Estimates, from a fitted model

Columns: ML-estimated band gap E_g [electron-volts]; ML-estimated static dielectric constant; ML-estimated Young's modulus [gigapascals]
Rb3Fe3P4S16 = 1.85 8.5 28.0
CsFe3Mg2O7 = 2.36 11.3 116
Br4Cs2O11 = 4.85 7.2 21.1
Mg0.26Zn0.74O = 3.83 7.5 122
In(AgSe)3 = 0.97 13.9 34.0
Li2BiO3 = 1.84 23.3 110
Pd0.97Pt0.03O = 0.86 13.2 104
Rb0.05Li0.95Si2N3 = 6.24 9.2 296
Ca2LuO6P = 6.34 13.6 177
LaGaTeO6 = 4.56 13.2 158
La3AlTe6 = 1.19 17.2 53
IrMgN5Sr3Zr = 0.96 16.0 163
BaY2Ni0.95Co0.05O5 = 2.21 20.9 173
CoI5Rh = 1.61 7.5 26.7
Ge2K2S8Zn3 = 3.23 8.3 41.3
As1.92Sb0.08Te3 = 0.66 200 48.7
LiYb2Br0.4Cl4.6 = 3.10 8.6 43.7
NaNbO5Si = 4.13 26.5 140
Zr1.86CuS1.2Te2.8 = 0.37 25.0 59
EuHf6P9N24 = 3.14 13.8 214
Hf0.8Ti0.2SnSe3 = 0.84 40.8 45.9
Zn3Se0.95Hg0.05S2 = 3.03 8.8 84
Ba1.6Sr0.4PbO4 (Pbam) = 1.70 25.8 105
Cd3K3NdTe6 = 1.86 11.9 28.8